# Neural-network predictions for materials that may not exist (not simulated directly)

Calculations on Ba1 Ru1 Sn4 (1 1 2) (space group Cmcm) with ML-RPBE yield a work function of 3.57 eV.
Calculations on Ba migration by the vacancy mechanism in Ba2Mn3GaSbS5 (space group P42/nmc) (charge: 2, path: the easiest) with ML-HSE06 on a learned potential's paths yield a migration barrier of 1.21 eV.
Calculations on As1 Cd1 Na1 (1 0 0) (space group P4/nmm) with ML-r²SCAN yield an adsorption energy of O by r2SCAN of 0.81 eV.
Calculations on Cd3 In3 Sb6 Se3 Te13 (space group P-1) with ML-HSE yield an estimated band gap of 0.05 eV.